Estimated by a model fitted to DFT

Task: estimate the ML-estimated HSE06 result for the Sc_{Si}–F_{i} complex in Si2N2O (disilicon dinitride oxide) (Cmc2_1, #36).
Answer: Eb (positive means attraction) for Sc_{Si}[1-] + F_{i}[3-] -> (Sc_{Si}-F_{i})[4-] -0.52 eV

Q: What does ML-estimated HSE06 give for interstitial Co next to interstitial Se in zinc-blende ZnSe (F-43m)?
A: The Eb (positive means attraction) for neutral defects is 0.46 eV.

Q: What does ML-HSE06 give for the K_{Ga}–Ga_{i} complex in beta-gallium oxide?
A: The Eb (positive means attraction) for K_{Ga}[2-] + Ga_{i}[3+] -> (K_{Ga}-Ga_{i})[1+] is 3.06 eV.

Task: estimate the ML-predicted HSE06 result for Mo on Hf's site next to interstitial vanadium (V, which isn't a vacancy) in monoclinic HfO2 (P21/c).
Answer: Eb (positive means attraction) for Mo_{Hf}[0] + vanadium_{i}[1+] -> (Mo_{Hf}-vanadium_{i})[1+] 0.64 eV

Task: estimate the ML-HSE06 result for the W_{Zn}–O_{i} complex in ZnTe (zinc telluride).
Answer: Eb (positive means attraction) for Fermi level at the conduction band minimum 0.25 eV

Q: What does ML-estimated HSE06 give for La on Sc's site next to interstitial H in cubic Sc2O3 (Ia-3)?
A: The Eb (positive means attraction) for La_{Sc}[0] + H_{i}[1-] -> (La_{Sc}-H_{i})[1-] is 0.27 eV.

Q: What does ML-HSE06 give for the In_{Zr}–O_{i} complex in ordered Hf0.5Zr0.5O2 (Pc, #7) (long-range-ordered alloy)?
A: The Eb (positive means attraction) for In_{Zr}[0] + O_{i}[2+] -> (In_{Zr}-O_{i})[2+] is 0.64 eV.

Task: estimate the estimated HSE06 result for the Lu_{In}–Fe_{i} complex in CuAu-I ordered In0.5Ga0.5As (long-range-ordered alloy).
Answer: Eb (positive means attraction) for Fermi level at the conduction band minimum 0.13 eV